* Zn<sub>2</sub>SnO<sub>4</sub>(010) [Imma] [spinel (110)]/SiS<sub>2</sub>(010) [Ibam]: ML-r2SCAN+rVV10 with HSE06 band edges valence offset (film less substrate) 0.82 eV
* BN(110) [F-43m]/Rb<sub>2</sub>PtS<sub>2</sub>(001) [Immm]: ML-r2SCAN+rVV10 with HSE06 band edges valence offset (film less substrate) -3.88 eV
* PtAs<sub>2</sub>(100) [Pa-3]/TlF(100) [Pbcm]: ML-r2SCAN+rVV10 with HSE06 band edges valence offset (film less substrate) 1.20 eV
* InGaO<sub>3</sub>(11-20) [P6<sub>3</sub>/mmc]/Na<sub>2</sub>PtO<sub>2</sub>(011) [Immm]: ML-r2SCAN+rVV10 with HSE06 band edges valence offset (film less substrate) -1.67 eV
* KMgF<sub>3</sub>(100) [Pm-3m]/KCl(100) [Fm-3m], lattice match 3: ML-r2SCAN+rVV10 with HSE06 band edges valence offset (film less substrate) -2.04 eV
* P4/nbm BaAl2Te4(100) on Fm-3m Mg2Ge(110): ML-r2SCAN+rVV10 with HSE06 band edges valence offset (film less substrate) -1.77 eV
* AgGaS<sub>2</sub>(103) [I-42d]/Si(110) [Fd-3m], lattice match 2: ML-r2SCAN+rVV10 with HSE06 band edges valence offset (film less substrate) -0.91 eV
* P-3m1 Ge2Sb2Te5(0001) on Pnma Sb2S3(100): ML-r2SCAN+rVV10 with HSE06 band edges valence offset (film less substrate) 0.98 eV